Note: every value here is a machine-learned estimate of the named method's result; none was calculated or measured. Some random noise has been added.

For the minimum segregation energy (interface minus semiconductor interior, at the most favourable site) of substitutional In at the interface that Ge(111) forms with Cr3Ge (remark: an idealized interface), ML-estimated r2SCAN yields -0.9 eV.
We report the ML-estimated r2SCAN interfacial dopant segregation energy for an interstitial B atom placed at the amorphous Dy0.6Hf0.4O1.7-on-SiGe3(001) interface (remark: an idealized interface; a learned potential made the glass) as -3.8 eV.
The table lists the ML-estimated r2SCAN solute segregation energy (energy with the dopant at its preferred interface site less that with it in the semiconductor) for interstitial Sc where ZrGe2 (C49) meets Ge(110) (remark: an idealized interface) as -1.98 eV.
Checked the ML-estimated r2SCAN interface segregation energy for the Co interstitial sitting between the ErSi film and the Si(110) surface (remark: an idealized interface) and got -1.9 eV.
For the segregation energy per dopant atom for one Bi atom in place of a host Si atom at the interface of Lu on SiGe(001) (remark: an idealized interface), the ML-estimated r2SCAN value is -1.2 eV.
This section concerns Ru at an interstitial site at the Gd5Si3/Ge(111) interface (remark: an idealized interface), whose segregation energy per atom (most stable interface position minus a position inside the semiconductor) in ML-estimated r2SCAN is -4.0 eV.
We consider an extra Sc atom between lattice sites placed at the Mg-on-Si(110) interface (remark: an idealized interface), for which the ML-estimated r2SCAN dopant segregation energy (best interface site relative to the semiconductor interior, negative if the interface is preferred) is -1.6 eV.
For the best-site segregation energy of substitutional Al on the Si site at the interface between BaSi and Si(001) (remark: an idealized interface), ML-estimated r2SCAN yields -1.4 eV.
If you need the interfacial segregation energy (energy at the preferred interface site, taking the semiconductor interior as zero) for C at a site normally held by Si at the junction of VP4 (relaxed from COD 1536132) and SiGe(001) (remark: an idealized interface), ML-estimated r2SCAN gives about -0.9 eV.
Evaluating the minimum segregation energy (interface minus semiconductor interior, at the most favourable site) for Sn occupying one Si site at the plane of contact between Zn and Si(111) (remark: an idealized interface) with ML-estimated r2SCAN gives -0.23 eV.
We consider GdSi2 on Si(001) with Sb occupying one Si site at the interface (remark: an idealized interface), for which the ML-estimated r2SCAN interfacial segregation energy (energy at the preferred interface site, taking the semiconductor interior as zero) is -1.1 eV.
The ML-estimated r2SCAN functional places the bulk-to-interface segregation energy for interstitial B at the interface that Si(111) forms with V3Pt (relaxed from COD 1538794) (remark: an idealized interface) at -3.1 eV.
The short answer is that the ML-estimated r2SCAN best-site segregation energy for P occupying one Si site at the YGa2/Si(111) interface (remark: an idealized interface) is -0.9 eV.
The ML-estimated r2SCAN number for the segregation energy (final minus initial energy as the dopant leaves the semiconductor interior for the best interface site) of a single Te atom replacing Si at the plane of contact between V3Ge and Si(001) (remark: an idealized interface) is about -1.57 eV.
Our ML-estimated r2SCAN estimate of the segregation energy per atom (most stable interface position minus a position inside the semiconductor) for Sn on the Si sublattice placed at the ZrGe-on-Si(001) interface (remark: an idealized interface) is -0.67 eV.
The predicted segregation energy for the Cu_i defect in the interfacial region of amorphous Ti0.8B0.2O1.63N0.18/SiGe(001) (remark: an idealized interface; a learned potential made the glass), using ML-estimated r2SCAN, is -0.49 eV.
Our ML-estimated r2SCAN estimate of the dopant segregation energy (best interface site relative to the semiconductor interior, negative if the interface is preferred) for the Pt/Si(110) heterointerface hosting a single Zr interstitial (remark: an idealized interface) is about -2.6 eV.
